compound  method  remark  result
AlAs/Al0.0625Ga0.9375As0.75P0.25 interface, strained to GaAs (001)  ML-HSE06 + spin-orbit coupling  this method failed a lab check  VBM of AlAs relative to Al0.0625Ga0.9375As0.75P0.25 -0.5 eV
ZnS0.625Se0.125Te0.25/GaAs interface, strained to Cd0.9375Mg0.0625S (110)  ML-HSE06 + spin-orbit coupling  this method failed a lab check  VBM of ZnS0.625Se0.125Te0.25 relative to GaAs -0.7 eV
Cd0.4375Zn0.5625S/Al0.125Ga0.875As0.875P0.125 interface, strained to Hg0.25Zn0.75Se (001)  ML-HSE06 + spin-orbit coupling  this method failed a lab check  VBM of Zn0.5625Cd0.4375S relative to Al0.125Ga0.875As0.875P0.125 -1.3 eV
In0.125Al0.875As0.6875P0.3125/GaP interface, strained to AlAs0.9375P0.0625 (001)  ML-HSE06 + spin-orbit coupling  this method failed a lab check  VBM of In0.125Al0.875As0.6875P0.3125 relative to GaP -0.3 eV
AlSb/In0.4375Al0.5625As0.375Sb0.625 on GaSb(001)  ML-HSE06 + spin-orbit coupling  this method failed a lab check  VBM of AlSb relative to In0.4375Al0.5625As0.375Sb0.625 0.0 eV
In0.75Ga0.25As0.9375P0.0625/Cd0.625Hg0.375Te interface, strained to CdTe (110)  ML-HSE06 + spin-orbit coupling  this method failed a lab check  VBM of In0.75Ga0.25As0.9375P0.0625 relative to Hg0.375Cd0.625Te 0.2 eV
ZnSe0.875S0.125/GaP0.0625As0.9375 interface, strained to Si (001)  ML-HSE06 + spin-orbit coupling  this method failed a lab check  VBM of ZnS0.125Se0.875 relative to GaAs0.9375P0.0625 -1.0 eV
InAs/Al0.375In0.625As interface, strained to InSb (001)  ML-HSE06 + spin-orbit coupling  this method failed a lab check  VBM of InAs relative to In0.625Al0.375As 0.0 eV
Hg0.1875Cd0.8125S0.875Te0.125/InAs interface, strained to GaSb (001)  ML-HSE06 + spin-orbit coupling  this method failed a lab check  VBM of Hg0.1875Cd0.8125S0.875Te0.125 relative to InAs -0.7 eV
InAs0.75P0.25/AlAs0.8125P0.1875 on InP(001)  ML-HSE06 + spin-orbit coupling  this method failed a lab check  VBM of InAs0.75P0.25 relative to AlAs0.8125P0.1875 0.4 eV
InSb0.25As0.75/Al0.75In0.25Sb interface, strained to InP (110)  ML-HSE06 + spin-orbit coupling  this method failed a lab check  VBM of InAs0.75Sb0.25 relative to In0.25Al0.75Sb -0.2 eV
Ga0.0625In0.9375As/Al0.75Ga0.25As0.25Sb0.75 interface, strained to InAs (001)  ML-HSE06 + spin-orbit coupling  this method failed a lab check  VBM of In0.9375Ga0.0625As relative to Al0.75Ga0.25As0.25Sb0.75 -0.2 eV
In0.625Ga0.375As0.8125P0.1875/In0.875Ga0.125As on GaAs(001)  ML-HSE06 + spin-orbit coupling  this method failed a lab check  VBM of In0.625Ga0.375As0.8125P0.1875 relative to In0.875Ga0.125As -0.2 eV
Ga0.875Al0.125As/ZnSe0.75S0.25 interface, strained to GaAs (001)  ML-HSE06 + spin-orbit coupling  this method failed a lab check  VBM of Al0.125Ga0.875As relative to ZnS0.25Se0.75 0.9 eV
In0.0625Ga0.9375N/Al0.9375Ga0.0625N on Al0.1875Ga0.8125N(0001)  ML-HSE06 + spin-orbit coupling  this method failed a lab check  VBM of In0.0625Ga0.9375N relative to Al0.9375Ga0.0625N 0.7 eV
Al0.125In0.875As/Al0.6875In0.3125As interface, strained to InP (110)  ML-HSE06 + spin-orbit coupling  this method failed a lab check  VBM of In0.875Al0.125As relative to In0.3125Al0.6875As 0.4 eV
Al0.75In0.25N/Ga0.1875Al0.8125N interface, strained to In0.1875Ga0.8125N (10−10)  ML-HSE06 + spin-orbit coupling  this method failed a lab check  VBM of In0.25Al0.75N relative to Al0.8125Ga0.1875N 0.1 eV
In0.1875Al0.125Ga0.6875As/Ge0.1875Si0.8125 interface, strained to Ge (110)  ML-HSE06 + spin-orbit coupling  this method failed a lab check  VBM of In0.1875Al0.125Ga0.6875As relative to Si0.8125Ge0.1875 0.0 eV
GaP0.1875As0.8125/InP interface, strained to GaAs (001)  ML-HSE06 + spin-orbit coupling  this method failed a lab check  VBM of GaAs0.8125P0.1875 relative to InP 0.2 eV
Ge0.40625Si0.59375/Al0.375In0.625P interface, strained to Si0.5Ge0.5 (001)  ML-HSE06 + spin-orbit coupling  this method failed a lab check  VBM of Si0.59375Ge0.40625 relative to In0.625Al0.375P 0.5 eV
AlAs/Ga0.875In0.125P interface, strained to In0.1875Al0.8125P (001)  ML-HSE06 + spin-orbit coupling  this method failed a lab check  VBM of AlAs relative to In0.125Ga0.875P 0.0 eV
InSb0.125As0.875/In0.8125Ga0.1875As0.5Sb0.5 interface, strained to AlAs0.1875Sb0.8125 (001)  ML-HSE06 + spin-orbit coupling  this method failed a lab check  VBM of InAs0.875Sb0.125 relative to In0.8125Ga0.1875As0.5Sb0.5 -0.3 eV
CdTe0.6875Se0.3125/In0.75Al0.25As0.75Sb0.25 interface, strained to InP (001)  ML-HSE06 + spin-orbit coupling  this method failed a lab check  VBM of CdSe0.3125Te0.6875 relative to In0.75Al0.25As0.75Sb0.25 -0.2 eV
AlSb/In0.9375Ga0.0625P0.3125Sb0.6875 interface, strained to GaSb (001)  ML-HSE06 + spin-orbit coupling  this method failed a lab check  VBM of AlSb relative to In0.9375Ga0.0625P0.3125Sb0.6875 -0.4 eV
Mg0.3125Cd0.125Zn0.5625O/Mg0.1875Cd0.0625Zn0.75O interface, strained to ZnO (10−10)  ML-HSE06 + spin-orbit coupling  this method failed a lab check  VBM of Mg0.3125Cd0.125Zn0.5625O relative to Mg0.1875Cd0.0625Zn0.75O -0.1 eV
Al0.0625Ga0.9375As0.5625Sb0.4375/In0.375Al0.375Ga0.25P interface, strained to GaAs (001)  ML-HSE06 + spin-orbit coupling  this method failed a lab check  VBM of Al0.0625Ga0.9375As0.5625Sb0.4375 relative to In0.375Al0.375Ga0.25P 1.2 eV
Ge/Ge0.5Si0.5 interface, strained to Si0.875Ge0.125 (001)  ML-HSE06 + spin-orbit coupling  this method failed a lab check  VBM of Ge relative to Si0.5Ge0.5 0.5 eV
Cd0.625Zn0.375Se/InP interface, strained to Si0.25Ge0.75 (001)  ML-HSE06 + spin-orbit coupling  this method failed a lab check  VBM of Zn0.375Cd0.625Se relative to InP -0.4 eV
Al0.1875In0.8125P/InP0.875As0.125 interface, strained to GaSb (001)  ML-HSE06 + spin-orbit coupling  this method failed a lab check  VBM of In0.8125Al0.1875P relative to InAs0.125P0.875 -0.1 eV
Al0.9375In0.0625P/Al0.375Ga0.625As0.75P0.25 interface, strained to GaAs (001)  ML-HSE06 + spin-orbit coupling  this method failed a lab check  VBM of In0.0625Al0.9375P relative to Al0.375Ga0.625As0.75P0.25 -0.6 eV
Ga0.375Al0.625Sb/In0.4375Al0.5625As0.25Sb0.75 interface, strained to InP (110)  ML-HSE06 + spin-orbit coupling  this method failed a lab check  VBM of Al0.625Ga0.375Sb relative to In0.4375Al0.5625As0.25Sb0.75 0.1 eV
Al0.6875Ga0.3125As0.375P0.625/AlP interface, strained to GaAs (001)  ML-HSE06 + spin-orbit coupling  this method failed a lab check  VBM of Al0.6875Ga0.3125As0.375P0.625 relative to AlP 0.3 eV